{"compound": "CaY3FePt4", "space_group": "P42/mcm", "method": "ML-r²SCAN", "plasma energy [eV]": 3.77}
{"compound": "La5Ge3", "space_group": "I4/mcm", "method": "ML-r2SCAN, from the Fermi surface", "average plasma frequency [eV]": 1.90}
{"compound": "Au6 Ru4 Sb1 Si7", "space_group": "C2/m, No. 12", "method": "ML-r²SCAN", "plasma energy [eV]": 3.23}
{"compound": "Ca6Pt5Sn", "space_group": "Immm", "method": "ML-r²SCAN", "plasma energy [eV]": 3.85}
{"compound": "Er1 Li1 Zn2", "space_group": "Fm-3m, No. 225", "method": "ML-r²SCAN", "r2SCAN plasma frequency [eV]": 5.41}
{"compound": "In3 Mn2 Sb7 Sr2 Th6", "space_group": "P4/nmm, No. 129", "method": "ML-r2SCAN+rVV10", "plasma energy [eV]": 2.51}
{"compound": "HfPd6Ti2", "space_group": "P6/mmm", "method": "ML-r²SCAN", "plasma energy [eV]": 3.66}
{"compound": "Fe3 Ir4 Ni3 Pt2", "space_group": "P-6c2, No. 188", "method": "ML-r²SCAN", "plasma energy [eV]": 3.52}
{"compound": "Nb4 Sc1 Ti3", "space_group": "P4/mmm, No. 123", "method": "ML-r²SCAN", "plasma energy [eV]": 4.28}
{"compound": "Al3 Ni4 Zr1", "space_group": "R-3m, No. 166", "method": "ML-r²SCAN", "plasma energy [eV]": 4.47}
{"compound": "CaYAu2", "space_group": "P4/mmm", "method": "ML-r²SCAN", "r2SCAN plasma frequency [eV]": 5.78}
{"compound": "Ge2 Pt1 Sc2", "space_group": "Immm, No. 71", "method": "ML-r²SCAN", "plasma energy [eV]": 3.43}
{"compound": "Ca2ZrYC4", "space_group": "P2/m", "method": "ML-r²SCAN", "plasma energy [eV]": 3.24}
{"compound": "C4 Hf5 Mg1 P2", "space_group": "C2/m, No. 12", "method": "ML-r²SCAN", "plasma energy [eV]": 3.08}
{"compound": "YNiSn2", "space_group": "Cmcm", "method": "ML-r²SCAN", "plasma energy [eV]": 4.10}
{"compound": "Ni2 Rh1 Sb6", "space_group": "P-31m, No. 162", "method": "ML-r²SCAN", "plasma energy [eV]": 3.39}
{"compound": "Ca1 Ga1 Hf1 In1", "space_group": "F-43m, No. 216", "method": "ML-r²SCAN", "plasma energy [eV]": 4.49}
{"compound": "Ag1 Ge1 S1 Te1", "space_group": "Cm, No. 8", "method": "ML-r2SCAN+rVV10", "plasma energy [eV]": 3.04}
{"compound": "Al1 Pd1 Pt1 Zr1", "space_group": "F-43m, No. 216", "method": "ML-r²SCAN", "plasma energy [eV]": 5.01}
{"compound": "Fe2Ni3Pd3Pt", "space_group": "I4", "method": "ML-r²SCAN", "plasma energy [eV]": 5.27}
{"compound": "BaNa2BS4", "space_group": "P4mm", "method": "ML-r²SCAN", "plasma energy [eV]": 2.28}
{"compound": "Bi5 Ga10 Sb3 Sn2", "space_group": "R3, No. 146", "method": "ML-r2SCAN+rVV10", "plasma energy [eV]": 1.80}
{"compound": "BaSr2Co", "space_group": "R3m", "method": "ML-r2SCAN+rVV10", "plasma energy [eV]": 1.63}
{"compound": "In4 Mg4 Sr5", "space_group": "I4/m, No. 87", "method": "ML-r²SCAN", "r2SCAN plasma frequency [eV]": 2.81}